Estimates, from a fitted model

compound | ML-estimated linear thermal expansion coefficient [10⁻⁶/K]
OSc3Tb = 12.1
BaSb2Sr2 = 15.5
Co0.3Ga0.7 = 14.8
SrSi0.5Ge0.5O3 = 10.0
AuF13Sn5 = 23.5
CoFeNiZr = 10.8
Sm2Te4SO14 = 15.5
CsEuO3Se = 19.9
ClHOSr = 19.6
TaNb0.094N0.846 = 6.2
MnO4Tm2 = 7.7
Nb2O7Sn = 3.9
Cl9FeILi3 = 28.4
Na0.94Ti0.3Ni0.7O2 = 13.2
Cs3PbS7Tb3 = 16.3
Cs3H8MgMnRb = 26.1
RuZr2 = 8.0
HfSeTe = 12.7
CoFeLa = 11.1
Bi5Eu3O12 = 9.9
Ba3N2 (tribarium dinitride) = 16.0
SiH4 = 32.7
P4Ta5 = 7.2
Mn0.97Mg0.02Ca0.0094Cd0.0006SiO3 = 9.7